Estimates, from a fitted model

For each compound: ML-estimated enthalpy of formation [eV/atom]; ML-estimated atomic volume Ω [Å^3]; ML-estimated Debye temperature [K]; ML-estimated modulus of compression [GPa]
F3Hf5 = -1.91, 16.23, 300, 140
Br4Pt = -0.36, 28.3, 130, 16
Fe4I4O18S = -1.06, 13.95, 300, 53
Ba2Br7In (No. 14) = -1.98, 33.4, 150, 21
Be3As2 = -0.28, 14.31, 500, 80
B2Te3 (No. 14) = 0.08, 25.9, 180, 20
Zn0.4Cr2.6O4 = -2.31, 10.20, 610, 210
Al10Zr7 = -0.60, 18.51, 450, 110
Ge2N (No. 63) = 0.02, 16.62, 360, 61
LaFe2 = 0.00, 18.41, 220, 76
ScPt2.25Nb0.75 = -0.95, 16.43, 260, 180
Hf2Ni7 = -0.49, 12.63, 340, 190
As3Gd2V = -1.20, 21.3, 270, 80
MnO9Ru2Sr3 (No. 164) = -2.24, 12.16, 410, 150
Cs4CdBr6 = -1.86, 40.3, 110, 12
EuFO = -3.81, 13.79, 360, 130
Ce4MgNi = -0.21, 28.2, 160, 34
Br4K2Pb = -1.53, 35.4, 140, 14
Cu8SnS6 = -0.31, 16.79, 270, 72
AuZr = -0.59, 19.63, 270, 140
K2CuBr4 (P4/mmm) = -1.39, 31.8, 140, 15
Cs2S7Sb4 (No. 14) = -0.62, 29.6, 160, 18
La2O9Se2 = -2.21, 14.00, 370, 90
AsFeO10Si3 = -2.44, 12.83, 500, 63